Approximate values from a learned model for possibly hypothetical materials

[ML-r²SCAN] ScTaBe4 [R3m]: optical reflectivity R at 650 nm = 58.3 %
[ML-r²SCAN] Sr2Sn3Mg [Cmmm, no. 65]: optical reflectivity R at 650 nm = 53.1 %
[ML-r²SCAN] LuMn2Al [Fm-3m, no. 225]: optical reflectivity R at 650 nm = 60.5 %
[ML-r2SCAN+rVV10] Ba2InBi2 [Cmc21, no. 36]: optical reflectivity R at 650 nm = 39.5 %
[ML-r²SCAN] SrN2Ga5 [Immm, no. 71]: optical reflectivity R at 650 nm = 50.9 %
[ML-r²SCAN] Zr6FePt [Fmmm, no. 69]: optical reflectivity R at 650 nm = 62.9 %
[ML-r²SCAN] AlCa2MgPd [P4/mmm, no. 123]: optical reflectivity R at 650 nm = 67.0 %
[ML-r²SCAN] Pd8SrN2 [C2/m, no. 12]: optical reflectivity R at 650 nm = 54.7 %
[ML-r²SCAN] Mg14IrAl [Amm2, no. 38]: optical reflectivity R at 650 nm = 81.7 %
[ML-r²SCAN] La2RhAg [P21/m, no. 11]: optical reflectivity R at 650 nm = 50.8 %
[ML-r²SCAN] HfZn2RuGe2Ga3 [P-31m, no. 162]: optical reflectivity R at 650 nm = 51.7 %
[ML-r²SCAN] Zr6SiTe2 [P-62m, no. 189]: optical reflectivity R at 650 nm = 61.0 %